Estimates for ideal, clean interfaces

When P42/mnm MoO2(100) on P42/mnm GeO2(100) is calculated with estimated r2SCAN+rVV10 (remark: this method failed a lab check: work of separation), the work of separation per unit area is 0.38 J m⁻². When the Sr(001)/MoN(10−10) interface is calculated with estimated r2SCAN+rVV10 (remark: this method has passed no lab check, and failed one on pairs that react), the interface separation energy is 1.86 J m⁻². We ran estimated r2SCAN+rVV10 on TiTc(110) on InTe(111) and found that its work of separation per unit area is 2.19 J m⁻². We ran estimated r2SCAN+rVV10 on Ca(100) on Ti5Al2C3(0001) and found that its work of separation per unit area is 1.94 J m⁻². We ran estimated r2SCAN+rVV10 on Tl(0001) on YVO4(100) (zircon structure) (remark: this method failed a lab check: a work of adhesion's change between two substrates) and found that its interface separation energy is 0.47 J m⁻². We ran estimated r2SCAN+rVV10 on the Ag(001)/TiO2-terminated BaTiO3(001) interface (remark: this method failed a lab check: a work of adhesion's change between two substrates) and found that its interface separation energy is 1 J m⁻². We ran estimated r2SCAN+rVV10 on cubic C(111) on AgTcO4(101) and found that its work of separation per unit area is 2.05 J m⁻². We ran estimated r2SCAN+rVV10 on HfSi(110) on TiRu(110) and found that its work of separation per unit area is 3.68 J m⁻². When I4/mcm CoSn2(100) on Fm-3m Li2O(111) is calculated with estimated r2SCAN+rVV10 (remark: this method failed a lab check: work of separation), the work of separation per unit area is 0.46 J m⁻². When ScB2(11-20) on Cu3Sn(100) is calculated with estimated r2SCAN+rVV10, the work of separation per unit area is 3.08 J m⁻². When Na3As(0001) on cubic GaN(110) is calculated with estimated r2SCAN+rVV10, the work of separation per unit area is 1.21 J m⁻². When PbF2(110) on rhombohedral LaAlO3(11-20) is calculated with estimated r2SCAN+rVV10, the work of separation per unit area is 1.27 J m⁻². When C2/m Ni3Sn4(001) on R-3m Bi2Se3(0001) is calculated with estimated r2SCAN+rVV10 (remark: this method failed a lab check: work of separation), the work of separation per unit area is 0.63 J m⁻². We ran estimated r2SCAN+rVV10 on Pnma Pd3B(001) on P63/mmc Re(10-11) and found that its work of separation per unit area is 4.6 J m⁻². When the AgMg(110)/PtSi(011) interface is calculated with estimated r2SCAN+rVV10 (remark: this method has passed no lab check, and failed one on pairs that react), the interface separation energy is 2.24 J m⁻². We ran estimated r2SCAN+rVV10 on TaRu(101) on NiSi(111) and found that its work of separation per unit area is 4.26 J m⁻². When MoSe2(0001) on BiInO3(100) is calculated with estimated r2SCAN+rVV10, the work of separation per unit area is 0.39 J m⁻². We ran estimated r2SCAN+rVV10 on Pd4Se(001) on AlAs(110) (remark: this method failed a lab check: work of separation) and found that its work of separation per unit area is 2.56 J m⁻². When the Ca(111)/WSi-terminated W5Si3(110) interface is calculated with estimated r2SCAN+rVV10 (remark: this method has passed no lab check, and failed one on pairs that react), the interface separation energy is 2.49 J m⁻². We ran estimated r2SCAN+rVV10 on CuSe2(010) on Ni3Sn4(100) and found that its work of separation per unit area is 1.75 J m⁻². We ran estimated r2SCAN+rVV10 on LaCu2(10-11) on Cu6Sn5(001) and found that its work of separation per unit area is 2.25 J m⁻². When P-4m2 InGaP2(100) [zincblende (110)] on Fddd RuAl2(111) is calculated with estimated r2SCAN+rVV10, the work of separation per unit area is 1.73 J m⁻². When Nb2O5(001) on Te3SeO8(001) is calculated with estimated r2SCAN+rVV10, the work of separation per unit area is 0.74 J m⁻². When Mo3Te4(10-11) on HfSi2(010) is calculated with estimated r2SCAN+rVV10, the work of separation per unit area is 1.75 J m⁻². We ran estimated r2SCAN+rVV10 on Cmcm TlI(010) on Pna21 MgGeN2(100) and found that its work of separation per unit area is 0.83 J m⁻². When NbGa3(001) on Mn2Au(001) is calculated with estimated r2SCAN+rVV10, the work of separation per unit area is 2.95 J m⁻². We ran estimated r2SCAN+rVV10 on Pm-3m HfRu(110) on Fd-3m LuRh2(111) and found that its work of separation per unit area is 4.46 J m⁻². When P63/mmc CuAlO2(10-10) on Fd-3m Si(100) is calculated with estimated r2SCAN+rVV10, the work of separation per unit area is 0.95 J m⁻². We ran estimated r2SCAN+rVV10 on Pm-3m TiRu(110) on Pmmn Cu3Al(001) and found that its work of separation per unit area is 3.76 J m⁻². When P63/mmc Ti(0001) on Fm-3m PrH2(111) is calculated with estimated r2SCAN+rVV10, the work of separation per unit area is 2.4 J m⁻². When SrHg(110) on LaRu2(100) is calculated with estimated r2SCAN+rVV10, the work of separation per unit area is 1.89 J m⁻². When Nb5N6(10-10) on GeAsSe(001) is calculated with estimated r2SCAN+rVV10 (remark: this method failed a lab check: work of separation), the work of separation per unit area is 1.66 J m⁻².